Surrogate-model predictions

1. Rh(001) coating on ZrO2(001) (tetragonal zirconia structure): surrogate r²SCAN+rVV10 (remark: this method failed a lab check: a work of adhesion's change between two substrates) work of separation 1.77 J/m²
2. Cmc2_1 Sr2Nb2O7(010)/Pa-3 MgTe2(110) junction: surrogate r²SCAN+rVV10 work of separation 0.39 J/m²
3. P4/mbm V3B2(100)/I-42d ZnCN2(100) junction: surrogate r²SCAN+rVV10 (remark: this method failed a lab check: work of separation) work of separation 1.97 J/m²
4. I4/mmm Pt2Si(100) on Pm-3m FeNi3(110): surrogate r²SCAN+rVV10 work of separation 3.53 J/m²
5. Pmmn Ag3Sn(100)/Pna2_1 ZnSiN2(120) junction: surrogate r²SCAN+rVV10 (remark: this method failed a lab check: work of separation) work of separation 1.53 J/m²
6. Pnma YAlO3(110) on P63mc AlN(10-10): surrogate r²SCAN+rVV10 work of separation 2.71 J/m²
7. Pa-3 CuS2(100)/Fm-3m ScS(100) junction: surrogate r²SCAN+rVV10 work of separation 2 J/m²
8. Fm-3m BaS(100)/P-3m1 BaMg2P2(0001) junction: surrogate r²SCAN+rVV10 work of separation 0.59 J/m²
9. P63/mmc C(0001) on P63mc Ru7B3(0001): surrogate r²SCAN+rVV10 work of separation 1.22 J/m²
10. Fm-3m Rb2Se(111) on P41212 SiO2(101): surrogate r²SCAN+rVV10 work of separation 1.52 J/m²
11. Pm-3n Nb3Te(110)/Pna2_1 CdP2(100) junction: surrogate r²SCAN+rVV10 (remark: this method failed a lab check: work of separation) work of separation 2.97 J/m²
12. Pm-3m NbIr3(100)/F-43m GaSb(100) junction: surrogate r²SCAN+rVV10 (remark: this method failed a lab check: work of separation) work of separation 3.39 J/m²
13. Immm V3B4(001)/P6_3/mmc Zr3Al3C5(0001) junction: surrogate r²SCAN+rVV10 work of separation 3.76 J/m²
14. R-3m LiPb(10-11)/F-43m GaP(100) junction: surrogate r²SCAN+rVV10 (remark: this method failed a lab check: work of separation) work of separation 1.43 J/m²
15. Fd-3m YPt2(111)/Fm-3m Yb(100) junction: surrogate r²SCAN+rVV10 work of separation 3.02 J/m²
16. I4/mcm TiSb2(110)/Fm-3m NaBr(100) junction: surrogate r²SCAN+rVV10 (remark: this method failed a lab check: work of separation) work of separation 0.28 J/m²
17. R-3m Ti8C5(01-15)/Pm-3m PrB6(111) junction: surrogate r²SCAN+rVV10 work of separation 2.47 J/m²
18. Fm-3m YSb(100) on R-3m SrSn2As2(0001): surrogate r²SCAN+rVV10 work of separation 0.47 J/m²
19. Cmce Ga(100)/Cmcm La3TaO7(110) junction: surrogate r²SCAN+rVV10 (remark: this method failed a lab check: work of separation) work of separation 1.16 J/m²
20. P6/mmm ScB2(11-20)/Fm-3m RbI(100) junction: surrogate r²SCAN+rVV10 (remark: this method failed a lab check: work of separation) work of separation 0.45 J/m²
21. Fm-3m YB12(110)/P3_121 Te(10-10) junction: surrogate r²SCAN+rVV10 (remark: this method failed a lab check: work of separation) work of separation 1.48 J/m²
22. I4/mmm Pt2Si(100)/I4/mcm CuAl2(101) junction: surrogate r²SCAN+rVV10 work of separation 3.11 J/m²
23. Pm-3m AuZn(110) on F-43m ZnTe(110): surrogate r²SCAN+rVV10 (remark: this method failed a lab check: work of separation) work of separation 0.78 J/m²
24. Fd-3m ScNi2(111)/Fm-3m Cu(110) junction: surrogate r²SCAN+rVV10 work of separation 3.5 J/m²
25. Im-3m Mo(110) on P4/mbm Nb3B2(110): surrogate r²SCAN+rVV10 work of separation 6.66 J/m²
26. Pm-3m HoHg(110) on I41/amd Sn(101): surrogate r²SCAN+rVV10 work of separation 1.78 J/m²
27. Pt(001) coating on MgB2(10−11) (aluminium diboride structure): surrogate r²SCAN+rVV10 (remark: this method has passed no lab check, and failed one on pairs that react) work of separation 4.19 J/m²
28. Pm-3m YPd3(100)/Fm-3m HfC(100) junction: surrogate r²SCAN+rVV10 work of separation 2.79 J/m²
29. Sc(0001) coating on Al-terminated Ti2AlC(0001) (211 MAX structure): surrogate r²SCAN+rVV10 (remark: this method has passed no lab check, and failed one on pairs that react) work of separation 2.97 J/m²
30. I4/mmm TaNi2(110) on Immm LiC(101): surrogate r²SCAN+rVV10 (remark: this method failed a lab check: work of separation) work of separation 1.84 J/m²
31. P4/mmm CoPt(100) on Cmc21 Gd3GaO6(110): surrogate r²SCAN+rVV10 (remark: this method failed a lab check: work of separation) work of separation 1.74 J/m²
32. Fm-3m YSe(100)/P4_12_12 SiO2(100) junction: surrogate r²SCAN+rVV10 (remark: this method failed a lab check: work of separation) work of separation 2.45 J/m²